{"formula": "orthorhombic Li4Cu2TlSn2BS10", "sg": "P2221, no. 17", "xc": "ML-DFT-HSE06", "predicted energy gap [eV]": 1.83}
{"formula": "trigonal Ba3ScHf2O9", "sg": "P-3m1, no. 164", "xc": "ML-DFT-r2SCAN", "Drude plasma energy ħΩ_p [eV]": 1.42}
{"formula": "Mg7ScPd8Au16", "sg": "P-3m1", "xc": "ML-DFT-r2SCAN", "E_f [eV atom⁻¹]": -0.50}
{"formula": "tetragonal DyCuGaAs2", "sg": "I-4m2, no. 119", "xc": "ML-DFT-r2SCAN", "remark": "4f levels left out", "predicted energy gap [eV]": 0.00}
{"formula": "rhombohedral As2Te3", "sg": "R-3m, no. 166", "case": "point defect H(i)", "xc": "an ML model of the study of a defect (r2SCAN+rVV10, against HSE06's band edges)", "remark": "further charges may be stable", "defect formation energy at mid-gap under the most favorable growth conditions [eV]": 1.48}
{"formula": "rhombohedral PdSe2", "sg": "R-3m, no. 166", "xc": "ML-DFT-r2SCAN", "ρ(300 K) [μΩ cm]": 50}
{"formula": "1L SnS2 on an AuIn2(111) electrode", "xc": "ML-r2SCAN+rVV10", "unrelaxed work of adhesion [J m⁻²]": 0.64}
{"formula": "orthorhombic Ti3ZnC", "sg": "Cmcm, no. 63", "xc": "ML-DFT-r2SCAN", "predicted energy gap [eV]": 0.00}
{"formula": "amorphous SiO2/HfO2 interface modified by an oxide layer of 75 at.% Sn and 25 at.% Nb on a cation basis", "xc": "ML-DFT-r2SCAN", "remark": "a learned potential made the glass; this method failed a lab check; the HfO2 is largely crystalline", "gate threshold voltage shift [V]": -0.092}
{"formula": "trigonal Cs3NaHg2Cl8", "sg": "P-3m1, no. 164", "xc": "ML-r2SCAN+rVV10", "mh [m_0]": 3.9}
{"formula": "ZrNb2Au", "sg": "Cmmm", "xc": "ML-DFT (LDA)", "bulk elastic modulus [GPa]": 176}
{"formula": "orthorhombic Cr3C2", "sg": "Cmcm, no. 63", "xc": "ML-DFT-PBEsol", "predicted energy gap [eV]": 0.00}
{"formula": "tetragonal BaMg2ZnIn", "sg": "I4mm, no. 107", "xc": "ML-DFT-r2SCAN", "bulk elastic modulus [GPa]": 35.6}
{"formula": "tetragonal Ta4RuSi", "sg": "P4/mcc, no. 124", "xc": "ML-DFT-r2SCAN", "bulk elastic modulus [GPa]": 238}
{"formula": "LuRbP2Te6 (2L)", "xc": "ML-r2SCAN+rVV10", "remark": "this method failed a lab check", "separation work [J m⁻²]": 0.270}
{"formula": "rhombohedral Ca2Au3Al", "sg": "R32, no. 155", "xc": "ML-DFT-r2SCAN", "bulk elastic modulus [GPa]": 71}
{"formula": "orthorhombic Y3GaO6(110) on a cubic GaAs(111)B substrate", "xc": "ML-r2SCAN+rVV10", "remark": "this method failed a lab check", "interface separation energy [J m⁻²]": 1.14}
{"formula": "orthorhombic MnInMoO4(001) surface", "sg": "Imma, no. 74", "xc": "ML-DFT-r2SCAN", "IP [eV]": 4.35}
{"formula": "amorphous Zr97N3 oxide", "xc": "ML-DFT-r2SCAN", "remark": "a learned potential made the glass", "static dielectric constant": 24.2}
{"formula": "CoSn2 deposited on CdTe(110)", "xc": "ML-DFT-r2SCAN", "energy per unit interface area [J m⁻²]": 0.55}
{"formula": "tetragonal NdIn2Ni9", "sg": "P4/mmm, no. 123", "case": "In–Nd antisite pair, charge: 0", "xc": "ML-DFT-r2SCAN", "formation energy of a pair of neighbouring anti-site defects [eV]": 0.27}
{"formula": "amorphous lanthanum silicon zirconium aluminum oxide (La0.59Si0.26Zr0.09Al0.06O1.675)", "xc": "ML-r2SCAN with HSE06's shift", "remark": "a learned potential made the glass; this method failed a lab check", "predicted optical band gap Eg from the Tauc plot [eV]": 5.62}
{"formula": "triclinic C11H11NO3S", "sg": "P-1, no. 2", "xc": "ML-r2SCAN+rVV10", "E_f [eV atom⁻¹]": -0.20}
{"formula": "rhombohedral ZnInGaO4", "sg": "R3m, no. 160", "case": "point defect v(Ga), in the growth that favours it most", "xc": "ML-r2SCAN with HSE06 band edges", "remark": "further charges may be stable", "formation energy ΔEf with the Fermi level at the center of the bandgap [eV]": 5.75}